Task: estimate the ML-r²SCAN+rVV10 result for BrNZr in R-3m, rhombohedral (calculated at 300 K).
Answer: lattice thermal conductivity κ_l in the c direction 1.65 W/(m K)

Q: What does ML-r2SCAN give for LuO6Rb3Sb2 in P-3m1, trigonal (calculated at 300 K)?
A: The lattice thermal conductivity κ_l in the c direction is 1.50 W/(m K).

Task: estimate the ML-r²SCAN+U result for Al4C2NiO10 in P21/c, monoclinic (calculated at 300 K).
Answer: lattice thermal conductivity κ_l in the c direction 14.1 W/(m K)

Q: What does ML-r2SCAN give for CaO12Sr2Te2W in Cmce, orthorhombic (calculated at 300 K)?
A: The lattice thermal conductivity κ_l in the c direction is 2.69 W/(m K).

Task: estimate the ML-r2SCAN result for AgBaFTe in P4/nmm, tetragonal (calculated at 300 K).
Answer: lattice thermal conductivity κ_l in the c direction 0.70 W/(m K)

Task: estimate the ML-r2SCAN result for Al2C3N6 in R-3c, rhombohedral (calculated at 300 K).
Answer: lattice thermal conductivity κ_l in the c direction 20.8 W/(m K)

Task: estimate the ML-r2SCAN result for As2O9Sn2 in C2/m, monoclinic (calculated at 300 K).
Answer: lattice thermal conductivity κ_l in the c direction 3.07 W/(m K)

Task: estimate the ML-r2SCAN result for NbCa2CuS4 in P-1 (at 300 K).
Answer: lattice thermal conductivity κ_l in the c direction 2.01 W/(m K)

Task: estimate the ML-r²SCAN+rVV10 result for Ba2Ca5TiAs2O6 in Pmmn (at 300 K).
Answer: lattice thermal conductivity κ_l in the c direction 2.16 W/(m K)

Q: What does ML-r²SCAN+U give for CoMn5O22Pd6Y2 in P21/c, monoclinic (calculated at 300 K)?
A: The lattice thermal conductivity κ_l in the c direction is 8.0 W/(m K).

Q: What does ML-r2SCAN give for MnN2Si in I-42d, tetragonal (calculated at 300 K)?
A: The lattice thermal conductivity κ_l in the c direction is 52 W/(m K).

Task: estimate the ML-r2SCAN result for Sr2SnO4 in I4/mmm (at 300 K).
Answer: lattice thermal conductivity κ_l in the c direction 3.04 W/(m K)